{"compound": "Ge11Sn18As3", "space_group": "P1", "system": "As–Sn antisite pair, charge: 0", "method": "ML-DFT-r2SCAN", "formation energy of a close antisite pair [eV]": -0.14}
{"compound": "ordered Zr0.5Ti0.5N", "space_group": "I41/amd", "system": "Zr–Ti antisite pair, charge: 0", "method": "ML-DFT-r2SCAN", "formation energy of a close antisite pair [eV]": -0.17}
{"compound": "Hf2TaN2", "space_group": "R3m", "system": "Ta and Hf on each other's sites, charge: 0", "method": "ML-DFT-r2SCAN", "formation energy of a close antisite pair [eV]": 0.15}
{"compound": "CdSiAs2", "space_group": "I-42d", "system": "Si and Cd on each other's sites, charge: 0", "method": "ML-DFT-r2SCAN", "formation energy of a close antisite pair [eV]": 1.84}
{"compound": "NbNa2AsO6", "space_group": "Ima2", "system": "Nb–Na antisite pair, charge: 0", "method": "ML-DFT-r2SCAN", "formation energy of a close antisite pair [eV]": 3.34}
{"compound": "Nb6Sn3C4", "space_group": "P-31m", "system": "C and Nb on each other's sites, charge: 0", "method": "ML-DFT-r2SCAN", "formation energy of a close antisite pair [eV]": 8.60}
{"compound": "Ru2Y5Te2", "space_group": "Cmce", "system": "Y–Ru antisite pair, charge: 0", "method": "ML-DFT-r2SCAN", "formation energy of a close antisite pair [eV]": 3.36}
{"compound": "V3PuO8", "space_group": "Cm", "system": "Pu–V antisite pair, charge: 0", "method": "ML-r2SCAN+U", "formation energy of a close antisite pair [eV]": 1.38}